Machine-learning estimates, not calculations

- monoclinic ZrO2, Zn substituting for Zr paired with a vacant Zr site: surrogate HSE06 (remark: shallow levels aren't counted) thermodynamic -2/-4 level above the valence band 2.32 eV
- C [Fd-3m], O at an interstitial site immediately neighbouring one Ba atom in place of a host C atom: ML-predicted HSE06 defect-pair binding energy for Ba_C(-1) + O_i(0) → Ba_C–O_i(-1) 2.96 eV
- HfZrO4 [Pc], N on O's site next to Si on Zr's site, an ordered alloy: ML-HSE06 binding energy of the pair in charge state +1 1.24 eV
- WSe2 [P63/mmc], migration of interstitial Fe, bulk 2H, charge +1: ML-r2SCAN migration enthalpy 0.83 eV
- diamond cubic Si [Fd-3m], Ni_i defect as a nearest neighbour of the V_Si defect: ML-predicted HSE06 (remark: shallow levels aren't counted) -1/-2 level relative to the VBM 0.97 eV
- wurtzite BeO, N on O's site next to P on O's site: ML-estimated HSE06 binding energy (positive if they attract) (Fermi level at the conduction band's bottom) -0.49 eV
- wurtzite GaN, single N vacancy and the Si_Ga substitutional defect on neighbouring sites: ML-estimated HSE06 neutral complex dissociation energy 0.3 eV
- ZB InP, complex of a vacant P site and a Ni interstitial: estimated HSE06 (remark: shallow levels aren't counted) thermodynamic charge transition level (0/-1) from the valence band 1.03 eV
- wurtzite AlN, As on N's site next to Si on N's site: ML-estimated HSE06 association energy for As_N(0) + Si_N(+1) → As_N–Si_N(+1) 1.1 eV
- crystalline InGaZnO4, with Ga and Zn ordered in rows, nearest-neighbor pair of a vacant Ga site and Be in place of one Zn atom: estimated HSE06 charge-conserving binding energy for Be_Zn(0) + v_Ga(-3) → Be_Zn–v_Ga(-3) 0.12 eV
- Ge [Fd-3m], interstitial Mn diffusion, diamond-cubic, charge 0: ML-predicted HSE06 migration energy 0.32 eV
- hexagonal La2O3, Mg on the La sublattice in the first coordination shell of N substituting for O: ML-HSE06 (remark: shallow levels aren't counted) ε(+4/+3) referenced to the valence band edge 1.51 eV
- zinc-blende GaP [F-43m], In-on-Ga substitution as a nearest neighbour of K on the Ga sublattice: estimated HSE06 fixed-charge binding energy (q = 0) 0.12 eV
- monoclinic HfO2, H_i-Li_i complex: ML-HSE06 (remark: shallow levels aren't counted) ε(0/-2) referenced to the valence band edge 5.69 eV
- AlAs [F-43m], vacancy-assisted C on As sites (with V_As), q = 0, zinc-blende: estimated r2SCAN migration barrier 2.61 eV
- β-Ga2O3, Sc at a site normally held by Ga and a single Al atom replacing Ga side by side: surrogate HSE06 stabilization energy of the pair in Al_Ga(0) + Sc_Ga(0) → Al_Ga–Sc_Ga(0) 0.02 eV
- SnO2, Cd on Sn moving with a neighbouring V_Sn carrying total charge -6, rutile: ML-predicted r2SCAN diffusion barrier 2.14 eV
- bixbyite In2O3, B substituting for In next to a B atom occupying an In site: ML-HSE06 binding energy with pair and constituents neutral 0.19 eV
- bixbyite Sc2O3, As on Sc's site next to Zr on Sc's site: ML-estimated HSE06 defect-pair binding energy for As_Sc(+2) + Zr_Sc(+1) → As_Sc–Zr_Sc(+3) -0.17 eV
- antiferrodistortive SrTiO3, vacancy left by a missing Ti atom with substitutional Si on the Sr site as its nearest neighbour: ML-HSE06 binding energy (positive if they attract) (Fermi level at the host's own trapped hole's level) 0.46 eV
- 4H-SiC [P63mc], N in place of one Si atom next to an extra, interstitial H atom: ML-HSE06 (remark: shallow levels aren't counted) energy of the +1/0 transition above the valence band top 1.08 eV
- zinc-blende GaSb, single K interstitial in the first coordination shell of a single Mo atom replacing Ga: surrogate HSE06 (remark: shallow levels aren't counted) ε(+1/0) above the valence band maximum 0.38 eV
- sapphire (Al2O3), one Y atom in place of a host Al atom and Zr at a site normally held by Al side by side: ML-HSE06 (remark: shallow levels aren't counted) transition level below conduction band (+1/0) 2.15 eV
- zinc-blende GaAs, complex of Cu at a site normally held by Ga and a single Ti atom replacing Ga at nearest-neighbour separation: ML-estimated HSE06 energy lowering upon pairing, Cu_Ga(-2) + Ti_Ga(+1) → Cu_Ga–Ti_Ga(-1) 0.66 eV
- anatase TiO2, complex of substitutional Ca on the Ti sublattice and a Na_i interstitial: ML-HSE06 reaction energy gain for Ca_Ti(0) + Na_i(+1) → Ca_Ti–Na_i(+1) 0.17 eV
- bulk hexagonal BN, C on N's site next to interstitial Li: ML-predicted HSE06 binding energy for all-neutral constituents 4.42 eV
- α-quartz SiO2 [P3221], P on O's site next to Y on Si's site: estimated HSE06 binding energy (positive if they attract) (Fermi level at the conduction band's bottom) -0.62 eV
- ZnTe [F-43m], nearest-neighbor pair of the tellurium vacancy and fluorine substituting for tellurium: ML-HSE06 binding energy with the Fermi level at the valence band's top -0.16 eV
- zinc-blende ZnSe, As on Zn's site next to In on Zn's site: estimated HSE06 binding energy with pair and constituents neutral 1.24 eV
- YF3 [Pnma], mobile interstitial Hf, q = +4, orthorhombic: surrogate r2SCAN migration barrier 2.33 eV
- quartz-type GeO2, nearest-neighbor pair of a vacancy on the Ge site and a Mn atom occupying a Ge site: estimated HSE06 (remark: shallow levels aren't counted) ε(+1/0) above the valence band maximum 2.03 eV
- beta-Si3N4 [P63/m], Ga on Si's site next to P on Si's site: ML-estimated HSE06 (remark: shallow levels aren't counted) +1/0 thermodynamic level (from VBM) 0.04 eV